Within ML-r2SCAN+rVV10 with HSE06 band edges, a cubic MgAl₂O₄(100)/cubic InAs(110) heterostructure is found to have a valence band lineup (film measured from the substrate) of -3.75 eV.
a rhombohedral Sb₂Te₂Se(0001)/SiO₂(001) (P4₃2₁2) heterostructure was studied in ML-r2SCAN+rVV10 with HSE06 band edges, where its valence band lineup (film measured from the substrate) equals 3.86 eV.
Within ML-r2SCAN+rVV10 with HSE06 band edges, a cubic BAs(110)/cubic ScN(100) heterostructure is found to have a valence band lineup (film measured from the substrate) of -0.50 eV.
an orthorhombic GeAsSe(001)/orthorhombic Zn₂PN₃(100) heterostructure was studied in ML-r2SCAN+rVV10 with HSE06 band edges, where its valence band lineup (film measured from the substrate) equals -0.54 eV.
Within ML-r2SCAN+rVV10 with HSE06 band edges, a cubic MgSe(100)/cubic InP(110) heterostructure is found to have a valence band lineup (film measured from the substrate) of -0.63 eV.
a trigonal Nd₂O₃(0001)/rhombohedral CuInO₂(01-12) heterostructure was studied in ML-r2SCAN+rVV10 with HSE06 band edges (remark: 4f levels left out), where its valence band lineup (film measured from the substrate) equals -1.47 eV.
an orthorhombic BaB₂Se₆(001)/cubic RbBr(100) heterostructure was studied in ML-r2SCAN+rVV10 with HSE06 band edges, where its valence band lineup (film measured from the substrate) equals 0.80 eV.
a cubic CsF(100)/rhombohedral Al₂O₃(0001) heterostructure was studied in ML-r2SCAN+rVV10 with HSE06 band edges, where its valence band lineup (film measured from the substrate) equals -1.18 eV.
Within ML-r2SCAN+rVV10 with HSE06 band edges, a cubic La₂Zr₂O₇(110)/orthorhombic Al₂TiO₅(010) heterostructure is found to have a valence band lineup (film measured from the substrate) of 0.68 eV.
Within ML-r2SCAN+rVV10 with HSE06 band edges, F-43m GaSb(110) on P2/c InTaO4(110) is found to have a valence band lineup (film measured from the substrate) of 3.70 eV.
a monoclinic PrNbO₄(010)/rhombohedral Bi₂Te₃(0001) heterostructure was studied in ML-r2SCAN+rVV10 with HSE06 band edges (remark: 4f levels left out), where its valence band lineup (film measured from the substrate) equals -2.63 eV.
Within ML-r2SCAN+rVV10 with HSE06 band edges, P-1 HfZrO4(101) [baddeleyite (-101)] on Pm-3m CsPbF3(100) is found to have a valence band lineup (film measured from the substrate) of -1.73 eV.
P4/nmm NdOCl(001) on Pm-3m Ca3SnO(110) was studied in ML-r2SCAN+rVV10 with HSE06 band edges (remark: 4f levels left out), where its valence band lineup (film measured from the substrate) equals -5.71 eV.
Within ML-r2SCAN+rVV10 with HSE06 band edges, a tetragonal TlAlF₄(001)/tetragonal K₂PdCl₄(201) heterostructure, coincidence cell 2 is found to have a valence band lineup (film measured from the substrate) of 0.02 eV.
Within ML-r2SCAN+rVV10 with HSE06 band edges, a rhombohedral RbTmS₂(0001)/cubic CaTe(100) heterostructure (remark: 4f levels left out) is found to have a valence band lineup (film measured from the substrate) of 1.71 eV.
Within ML-r2SCAN+rVV10 with HSE06 band edges, a SnSe(100) (Pnma)/cubic CsH(100) heterostructure is found to have a valence band lineup (film measured from the substrate) of 0.15 eV.
Within ML-r2SCAN+rVV10 with HSE06 band edges, a monoclinic SrAl₄O₇(110)/tetragonal SeO₂(100) heterostructure is found to have a valence band lineup (film measured from the substrate) of 0.91 eV.
an orthorhombic Ba₃P₄(010)/orthorhombic LaRhO₃(110) heterostructure was studied in ML-r2SCAN+rVV10 with HSE06 band edges, where its valence band lineup (film measured from the substrate) equals 0.93 eV.
Within ML-r2SCAN+rVV10 with HSE06 band edges, Pca21 PtGeSe(010) on P-4m2 HgZnTe2(001) [zincblende (100)] is found to have a valence band lineup (film measured from the substrate) of -0.39 eV.
a cubic C(100)/monoclinic YTaO₄(001) heterostructure was studied in ML-r2SCAN+rVV10 with HSE06 band edges, where its valence band lineup (film measured from the substrate) equals 3.17 eV.
Within ML-r2SCAN+rVV10 with HSE06 band edges, a cubic ZnAl₂O₄(110)/cubic Ge(110) heterostructure, coincidence cell 2 is found to have a valence band lineup (film measured from the substrate) of -3.92 eV.
a trigonal SrMg₂N₂(0001)/rhombohedral Al₂O₃(01-12) heterostructure was studied in ML-r2SCAN+rVV10 with HSE06 band edges, where its valence band lineup (film measured from the substrate) equals 2.72 eV.
Within ML-r2SCAN+rVV10 with HSE06 band edges, Pbam Ca2SnO4(010) on R-3c Al2O3(11-23) is found to have a valence band lineup (film measured from the substrate) of 0.57 eV.
Within ML-r2SCAN+rVV10 with HSE06 band edges, Fd-3m La2Hf2O7(110) on Cmcm CaSO4(010) is found to have a valence band lineup (film measured from the substrate) of 1.37 eV.
Within ML-r2SCAN+rVV10 with HSE06 band edges, a trigonal PbSb₂O₆(11-20)/cubic InSb(110) heterostructure is found to have a valence band lineup (film measured from the substrate) of -2.20 eV.
Within ML-r2SCAN+rVV10 with HSE06 band edges, a monoclinic In₂Si₂O₇(110)/tetragonal Na₂HgO₂(110) heterostructure is found to have a valence band lineup (film measured from the substrate) of -0.93 eV.
a cubic NaI(100)/orthorhombic Rb₂Se₃(010) heterostructure was studied in ML-r2SCAN+rVV10 with HSE06 band edges, where its valence band lineup (film measured from the substrate) equals -1.35 eV.
Within ML-r2SCAN+rVV10 with HSE06 band edges, an orthorhombic La₂TiO₅(001)/rhombohedral Al₂O₃(01-12) heterostructure is found to have a valence band lineup (film measured from the substrate) of 0.28 eV.
6H SiC(0001)B on R-3m NiCl2(0001) was studied in ML-r2SCAN+rVV10 with HSE06 band edges, where its valence band lineup (film measured from the substrate) equals 2.19 eV.
a trigonal SrMg₂Bi₂(10-11)/trigonal BiPO₄(0001) heterostructure was studied in ML-r2SCAN+rVV10 with HSE06 band edges, where its valence band lineup (film measured from the substrate) equals 3.97 eV.
Within ML-r2SCAN+rVV10 with HSE06 band edges, C2/c LuNbO4(010) on P42/mnm SnO2(100), fit 3 is found to have a valence band lineup (film measured from the substrate) of 0.19 eV.
a rhombohedral ZnSnF₆(01-12)/cubic RuS₂(100) heterostructure was studied in ML-r2SCAN+rVV10 with HSE06 band edges, where its valence band lineup (film measured from the substrate) equals -4.36 eV.